Predictions of a model fitted to DFT for materials that may not exist

We ran ML-r²SCAN on the (11-21) surface of Pt2Zn (P-62m) and found that its r²SCAN adsorption energy of CO is -2.1 eV.
When single-layer MoS$_2$ supported on Cu$_3$Au(111) is calculated with ML-r2SCAN+rVV10 with HSE06 band edges (remark: this method failed a lab check), the n-type Schottky barrier is 0.5 eV.
When the Y impurity in Cu at T = 850 K is calculated with ML-r²SCAN, the grain boundary segregation free energy is -1.4 eV.
We ran ML-HSE on $\mathrm{V_{O}}^{0}$ in Be$_2$NiW$_2$TeO$_{12}$ (No. 13) (at the O-rich extreme) and found that its energy of formation is 2.3 eV.
When $\mathrm{F_{i}}$ in rubidium magnesium fluoride (RbMgF$_3$) (No. 221) is calculated with ML-HSE (remark: further charges may be stable), the (+1/0) defect level above the top of the valence band is 0.8 eV.
We ran ML-r²SCAN on the (111) surface of FrRu2P2 (Amm2) and found that its work function φ is 3.2 eV.
When Ti$_{18}$As$_{15}$Os$_2$Ru (No. 194) is calculated with ML-r²SCAN, the compression modulus is 148 GPa.
When CeNbMo$_2$Pd$_{12}$ (No. 25) is calculated with ML-r²SCAN, the compression modulus is 189 GPa.
We ran ML-r²SCAN on ZrCo4Rh5 (P-421m) and found that its plasma frequency is 3.9 eV.
When Pt$_3$Pb on Si(001) is calculated with ML-r2SCAN with HSE06 band edges (remark: this method failed a lab check), the n-type Schottky barrier is 0.6 eV.
We ran ML-r2SCAN with HSE06 band edges on LaRh3 on diamond(001) (remark: this method failed a lab check) and found that its n-type Schottky barrier is 4.2 eV.
We ran ML-r²SCAN on CeMg$_2$In (No. 111) and found that its estimated band-gap energy is 0.0 eV.
We ran ML-BEEF-vdW, on RPBE's structures on the (20-1) facet of CsInB$_2$N$_2$ (No. 5) and found that its O adsorption energy (BEEF-vdW) is 0.0 eV.
When AgPbBiCl$_6$ (No. 163) is calculated with ML-r2SCAN+rVV10, the hole effective mass m$_h$* is 2.0 m₀.
We ran ML-r2SCAN and HSE06 on DyY3Te3S3 (C2) and found that its static ε$_r$ is 15.
When actinium iodide (AcI$_3$) (No. 63) is calculated with ML-HSE, the estimated band-gap energy is 3.2 eV.
We ran an ML model of the study of a defect (r2SCAN, against HSE06's band edges) on $\mathrm{U_{i}}$ in H$_{22}$C$_{19}$I$_2$N$_5$ (No. 2) (remark: further charges may be stable) and found that its defect formation energy at mid-gap under the most favorable growth conditions is 4.9 eV.
We ran ML-r²SCAN on the H impurity in Co at T = 400 K and found that its grain boundary segregation free energy is -0.3 eV.
We ran ML-HSE06+SOC on the interface of Al$_x$Ga$_{1-x}$P (x = 0.5) with Al$_x$Ga$_{1-x}$P (x = 0.25), pseudomorphic on InP(001) (remark: this method failed a lab check) and found that its E$_v$(Al$_{0.5}$Ga$_{0.5}$P) - E$_v$(Al$_{0.25}$Ga$_{0.75}$P) is -0.1 eV.
When Cu and Hg on each other's sites in Cu2HgZnS4 (I-42m) (charge: 0) is calculated with ML-r2SCAN+rVV10, the total energy change on exchanging the positions of two nearby atoms is 0.0 eV.
We ran ML-r2SCAN+U on Ag3Li2Cu3Ti4O12 (C2/m) and found that its shear modulus of elasticity is 40 GPa.
We ran ML-r²SCAN on W$_4$CoIr$_3$ (No. 25) and found that its shear modulus of elasticity is 165 GPa.
We ran ML-r2SCAN+rVV10 on amorphous Ta63Si37 oxide (remark: a learned potential made the glass) and found that its E-modulus is 78 GPa.
We ran an ML model of a learned potential on amorphous Al-La-Si-Ta-O (cation ratio Al:La:Si:Ta = 58:20:13:9) and found that its ρ is 4.2 g/cm^3.